(1 1 0) Cl4 Er1 Na1 surface [P2/c], from the bulk band edges / ML-r2SCAN+rVV10 (remark: 4f levels left out) / ionisation energy 8.38 eV
Ba3 Cd2 O12 Sr1 W2 [R3m] / ML-DFT (r2SCAN) / predicted bandgap energy 3.56 eV
ScSi/GaN(10-10) contact / ML-DFT (r2SCAN) / energy per unit interface area 0.50 J/m2
Ge2 Ir3 [P4/mbm] / ML-DFT (PBEsol) / electrical resistivity at 300 K 40.5 μΩ-cm
(1 1 0) Fe1 In1 Pt2 surface [P4/mmm] / ML-RPBE / DFT-RPBE adsorption energy E_ads of H -0.29 eV
Mg12Zn3HgTeO18 [P-1] / ML-DFT (r2SCAN) / electron band mass 0.64 mₑ
LiMoO2 [Fd-3m], O migration by the vacancy mechanism, charge: -2, path: the easiest / ML-HSE06 on a learned potential's paths / migration barrier 1.12 eV
film of Ta3Zn on Al2O3, with 2 interfacial O atoms per nm² / ML-DFT (r2SCAN) (remark: a learned potential made the glass; this method failed a lab check) / EWF 4.01 eV